Formula; Space group; System; Theory; Remark; Result
Sr2Y6Zn13O3; #12; -; ML-r2SCAN; -; electronic density of states at the Fermi level N(E_F) 0.381 per eV per atom
CeSe2S; #11; -; ML-r²SCAN+rVV10; -; average elastic wave velocity v_m 1.99 km s⁻¹
Na2Sc3CoTe8; #12; -; ML-r2SCAN; -; DOS at E_F with SOC 0.269 per eV per atom
Rb2MgPuS4; #9; -; ML-r²SCAN+rVV10; -; energy offset of the next same-spin conduction band 0.04 eV
Sr2Ca2BePo5; #6; -; ML-r²SCAN+rVV10; -; estimated smallest same-k valence-to-conduction gap with SOC 0.83 eV
BaCrF4; #140; T = 300 K; ML-r²SCAN+U; -; heat-capacity-weighted anharmonic linewidth (% of frequency) 5.82
SnSO4; #2; -; ML-HSE06; -; birefringence magnitude 0.087
MgRhCd; P21/c; -; ML-r2SCAN; -; best-axis ρλ 16.7 ×10⁻¹⁶ Ω m²
Zr6CoCu2; #189; -; ML-r2SCAN; -; cohesive energy E_c including the spin-orbit interaction 5.21 eV per atom
Ti-terminated tetragonal perovskite-type PbTiO3(100)–RuAl(110) interface; -; -; ML-r²SCAN+rVV10; this method failed a lab check; work of adhesion (capped at twice the metal surface energy) 1.69 J/m²
Ga2GeS4; #66; -; ML-r²SCAN + SOC; -; SOC-induced spin-splitting parameter α (conduction band) 0.0000 eV Å
Ga12H18N4; P21/c; -; ML-r²SCAN + SOC; -; linear spin-splitting coefficient for holes 0.0000 eV Å